Surrogate-model predictions

Calculations on migration of interstitial tantalum in Al2O3 in C2/m (θ-phase, charge +3) with surrogate r2SCAN yield a kinetic barrier to long-range diffusion of 2 eV.
With surrogate HSE06, we obtain for a nearest-neighbor pair of sulfur on the silicon site and fluorine on the carbon site in 4H-SiC (remark: shallow levels aren't counted) a transition level for +3/+2 relative to the VBM of 1 eV.
Calculations on antimony at a zinc site next to a hydrogen interstitial in wurtzite ZnO with ML-predicted HSE06 yield an energy released by the reaction Sb_Zn(+1) + H_i(+1) + 2 e⁻ → Sb_Zn–H_i(0) of 0.1 eV.
Calculations on Mo on Hf's site next to P on O's site in ferroelectric orthorhombic HfO2 with ML-estimated HSE06 (remark: shallow levels aren't counted) yield a -3/-4 level relative to the VBM of 5.5 eV.
With surrogate HSE06, we obtain for the Mg-on-Si substitution as a nearest neighbour of a vacant Si site in alpha-quartz SiO2 in P3221 an energy lowering upon pairing, Mg_Si(0) + v_Si(0) → Mg_Si–v_Si(0) of 3.58 eV.
Calculations on diffusing Zr interstitials in the +4 charge state in GaAs in F-43m (zinc-blende) with ML-predicted r2SCAN yield a hopping barrier for long-range diffusion of 2.13 eV.
With ML-HSE06, we obtain for Ge on the Zr sublattice paired with an extra C atom between lattice sites at nearest-neighbour distance in monoclinic ZrO2 (remark: shallow levels aren't counted) a ε(+2/0) above the valence band maximum of 3.08 eV.
With ML-predicted HSE06, we obtain for the C_N-Na_Ga pair in wurtzite GaN in P63mc (remark: shallow levels aren't counted) a (+1/-1) level measured from the valence band maximum of 1.33 eV.
With ML-predicted HSE06, we obtain for an extra, interstitial H atom beside Ga in place of one N atom in β-Si3N4 a binding energy (positive if they attract) (between neutral defects) of 1.71 eV.
With ML-r2SCAN, we obtain for Ti migration by the interstitial mechanism in C in Fd-3m (diamond-cubic, charge +4) a kinetic barrier to long-range diffusion of 2.36 eV.
With surrogate hybrid DFT (HSE06), we obtain for a defect pair of a substitutional Te impurity and a substitutional vanadium impurity in diamond cubic silicon in Fd-3m, no. 227 an association energy (energy released on pairing) for neutral defects of 1.45 eV.
With ML-predicted r2SCAN, we obtain for Ta_i in charge state +5 in zinc-blende ZnSe an energy barrier for diffusion (excluding formation) of 1.97 eV.
Calculations on a complex of a Nb_W substitution and a Si_S substitution in 2H-WS2 in P63/mmc with surrogate HSE06 (remark: shallow levels aren't counted) yield a ε(-1/-2) referenced to the valence band edge of 1.31 eV.
Calculations on one C atom in place of a host O atom with the O interstitial as its nearest neighbour in rutile (TiO2) with estimated HSE06 (remark: shallow levels aren't counted) yield an energy of the +6/+4 transition above the valence band top of 1.48 eV.
With ML-HSE06, we obtain for a nearest-neighbor pair of interstitial C and S at an O site in Si2N2O in Cmc21 a reaction energy gain for S_O(0) + C_i(+1) → S_O–C_i(+1) of 0.57 eV.
With ML-HSE06, we obtain for a nearest-neighbor pair of substitutional Mo on the Y sublattice and Al in place of one Y atom in C-type Y2O3 a defect-pair binding energy for Al_Y(0) + Mo_Y(+2) → Al_Y–Mo_Y(+2) of 0.53 eV.
Calculations on one Ga atom in place of a host O atom and Sr at a site normally held by La on neighbouring sites in hexagonal La2O3 in P-3m1 with ML-HSE06 yield a binding energy associated with Ga_O(-2) + Sr_La(-1) → Ga_O–Sr_La(-3) of -0.09 eV.
Calculations on N interstitial in charge state -1 in LiTaO3 (rhombohedral) with surrogate r2SCAN yield a migration energy of 0.94 eV.
With estimated HSE06, we obtain for Mg substituting for W and the N_Se substitutional defect on neighbouring sites in 2H-WSe2 in P63/mmc a charge-neutral pair binding energy of 0.54 eV.
Calculations on the B_Al-Te_N pair in wurtzite AlN with ML-HSE06 (remark: shallow levels aren't counted) yield a transition level above valence band (+2/+1) of 0.75 eV.